Values estimated by a neural network for real and hypothetical materials

Rh2GeSi (Pmc21) by ML-DFT-r2SCAN => absorptive part of the interband relative permittivity at 0.75 eV 9
Ni2Rh2Ta3 (Cmmm) by ML-DFT-r2SCAN => absorptive part of the interband relative permittivity at 0.75 eV 55
Ag3Zn4 (P63/m) by ML-DFT-r2SCAN => absorptive part of the interband relative permittivity at 0.75 eV 46
B2InNi5Sc2 (P4/mbm) by ML-DFT-r2SCAN => absorptive part of the interband relative permittivity at 0.75 eV 40
Ti2Pt9Ge (P4/mmm) by ML-DFT-r2SCAN => absorptive part of the interband relative permittivity at 0.75 eV 30
CaPb4Ge3 (P4/mmm) by ML-DFT-r2SCAN => absorptive part of the interband relative permittivity at 0.75 eV 60
LaNiPd2Al4 (R-3m) by ML-DFT-r2SCAN => absorptive part of the interband relative permittivity at 0.75 eV 40
CaF6In (R-3) by ML-DFT-r2SCAN => absorptive part of the interband relative permittivity at 0.75 eV 1.3
BiCa5Sb4 (Immm) by ML-r2SCAN+rVV10 => absorptive part of the interband relative permittivity at 0.75 eV 9
As2InS3Y6 (C2/m) by ML-DFT-r2SCAN => absorptive part of the interband relative permittivity at 0.75 eV 20
InMg5Pd4 (P4/mmm) by ML-DFT-r2SCAN => absorptive part of the interband relative permittivity at 0.75 eV 49
Ca3GaRu4 (Pmmn) by ML-DFT-r2SCAN => absorptive part of the interband relative permittivity at 0.75 eV 23